These calculated values have been blurred a little, so none is exact.

The approximate HSE06 data give the binding energy E_b for neutral defects (energy released on pairing) for a nearest-neighbor Oᵢ–Hf_Ga pair in β-Ga₂O₃ (No. 12) as 1.94 eV.
Using approximate HSE06, we find that the binding energy E_b for neutral defects (energy released on pairing) for a nearest-neighbor Nᵢ–Y_Al pair in AlN is 0.29 eV.
Our approximate r²SCAN estimate of the ΔE relative to the closest pair (lowest found, q = 0, d = 5.23 Å) for a nearest-neighbor N_O–Ge_Y pair in cubic Y₂O₃ (No. 206) is about 1.25 eV.
For the highest saddle-point energy for solute jumps for migration of the Be_B–V_B pair in zinc-blende BN (No. 216, charge state -4) (remark: The guest and the vacancy have formal charges of one sign, so they may repel, and be kept together only by the definition), the approximate HSE06 value is about 2.89 eV.
In the case of substitutional P on Ge or Si sites at the Ge/Si₀.₂₅Ge₀.₇₅(001) interface (impurity sheet density 1.59×10¹⁴ cm⁻²) (remark: the alloy is an ordered stand-in), the ΔE_seg (bulk Ge → interface) from approximate HSE06 is about -0.10 eV.
Approximate r²SCAN predicts the rigid work of separation for a-Al₂O₃ with a crystalline MoZn overlayer, interfacial oxygen 2 nm⁻² (remark: a learned potential made the glass) to be about 1.48 J m⁻².
For the ΔE_m for migration in the (0 0 1) plane of interstitial Ru diffusion in 4H-SiC (No. 186, charge state 0), approximate HSE06 yields about 1.67 eV.
We report the approximate HSE06 metastable transition level (-5/-6) above E_v for a nearest-neighbor P_Si–P_Si pair in HfSiO₄ (No. 141) (remark: some electrons of P_Si–P_Si(-6) may be the host's own; P_Si–P_Si(-6) may not be converged; the host may rearrange around P_Si–P_Si(-6)) as about 5.82 eV.
Density functional theory with approximate r²SCAN puts the binding energy E_b for (Mg_Al–V_Al) (q = -3) formed from Mg_Al (q = -1) + V_Al (q = -2) (energy released on pairing) for a nearest-neighbor V_Al–Mg_Al pair in α-Al₂O₃ (remark: Mg_Al–v_Al can rearrange into a lower defect; v_Al can rearrange into a lower defect) at -0.5 eV.
The approximate r²SCAN data give the metastable donor level (+1/0) above E_v for a nearest-neighbor Hᵢ–Zr_Al pair in alpha-Al₂O₃ (No. 167) as about 2.2 eV.
The approximate HSE06 value of the binding energy E_b for Fermi energy at the conduction band edge (energy released on pairing) for Ga on Al's site next to interstitial H in wurtzite AlN (P63mc) is about -0.11 eV.
[approximate r2SCAN with HSE06 band edges] The n-type barrier height for a V₃Pd/BP(110) Schottky junction (remark: this method failed its lab check) is about 1.54 eV.
Going by approximate HSE06, the metastable double donor level (+2/+1) below E_c for Sn on Ga's site next to a vacancy of Zn in InGaZnO4 (P2/m, an ordered alloy) (remark: the host may rearrange around Sn_Ga–v_Zn(+2); a lower state of Sn_Ga–v_Zn(+2) may be missing) should be 1.9 eV.
Approximate r²SCAN puts the energy relative to the main interface site (Ga site, third atomic layer of GaN) for a substitutional Sn impurity (Al or Ga site) at the AlN/GaN(0001) interface (impurity sheet density 2.85×10¹⁴ cm⁻²) at -0.08 eV.
Density functional theory with approximate r²SCAN puts the migration energy (E_m) for three-dimensional transport for Sc migration by the vacancy mechanism in GaSb (F-43m, zinc-blende, on Ga's site, paired with a vacancy of Ga, charge -3) at about 1.48 eV.
